Machine-learning estimates, not calculations

P63/mmc Sm(0001) on Pnma IrGe(001) was studied in ML-predicted r2SCAN+rVV10, where its work per unit area to separate the interface into two free surfaces equals 3.7 J/m2.
Pm-3m LaZn(111) on P6322 BaAl2O4(0001) was studied in ML-predicted r2SCAN+rVV10 (remark: this method failed a lab check: work of separation), where its work per unit area to separate the interface into two free surfaces equals 2.37 J/m2.
Within ML-predicted r2SCAN+rVV10, LaAlO3 (0001) [R-3c] grown on MgH2 (101) [P4_2/mnm] is found to have a work per unit area to separate the interface into two free surfaces of 1.55 J/m2.
TaRu (101) [P4/mmm] grown on MgO (100) [Fm-3m] was studied in ML-predicted r2SCAN+rVV10 (remark: this method failed a lab check: work of separation), where its work per unit area to separate the interface into two free surfaces equals 1.73 J/m2.
Within ML-predicted r2SCAN+rVV10, Nb (110) on top of Re-terminated rhenium diboride-structured ReB2 (0001) (remark: this method has passed no lab check, and failed one on pairs that react) is found to have a reversible work per unit area to separate the interface into two free surfaces of 5.42 J/m2.
YSi2 (001) [I4_1/amd] grown on AlInP2 (100) [P-4m2] [zincblende (110)] was studied in ML-predicted r2SCAN+rVV10 (remark: this method failed a lab check: work of separation), where its work per unit area to separate the interface into two free surfaces equals 1.03 J/m2.
Within ML-predicted r2SCAN+rVV10, Sb(0001) on SrMoO4(112) (scheelite structure) (remark: this method failed a lab check: a work of adhesion's change between two substrates) is found to have a reversible work per unit area to separate the interface into two free surfaces of 0.32 J/m2.
Within ML-predicted r2SCAN+rVV10, P4132 Ta3Al2C(100) on Pm-3m Sc3InN(100) is found to have a work per unit area to separate the interface into two free surfaces of 3.64 J/m2.
Pt(111) on ZnAl2O4(001) (spinel structure) was studied in ML-predicted r2SCAN+rVV10 (remark: this method failed a lab check: a work of adhesion's change between two substrates), where its reversible work per unit area to separate the interface into two free surfaces equals 0.98 J/m2.
Nb3Pt (100) [Pm-3n] grown on Ta5B6 (010) [Cmmm] was studied in ML-predicted r2SCAN+rVV10, where its work per unit area to separate the interface into two free surfaces equals 5.96 J/m2.
Within ML-predicted r2SCAN+rVV10, MgCl2 (0001) [P-3m1] grown on SiC (100) [F-43m] is found to have a work per unit area to separate the interface into two free surfaces of 0.25 J/m2.
Within ML-predicted r2SCAN+rVV10, P3121 GeO2(10-10) on R-3m Bi2Te2Se(0001) is found to have a work per unit area to separate the interface into two free surfaces of 0.62 J/m2.